Machine-learning estimates, not calculations

I4/mcm Pt3Ge(211) on Fm-3m ScSb(100) was studied in estimated r2SCAN+rVV10, where its work of interfacial separation equals 2.24 J m⁻².

Within estimated r2SCAN+rVV10, TlF(100)/In<sub>6</sub>S<sub>7</sub>(001) is found to have a work of interfacial separation of 0.23 J m⁻².

YbIn(100)/LaNi<sub>2</sub>(111) was studied in estimated r2SCAN+rVV10, where its work of interfacial separation equals 2.37 J m⁻².

Within estimated r2SCAN+rVV10, CuZn(110) on ReB2(11−20) (rhenium diboride structure) (remark: this method has passed no lab check, and failed one on pairs that react) is found to have a work of separation (WoS) of 3.69 J m⁻².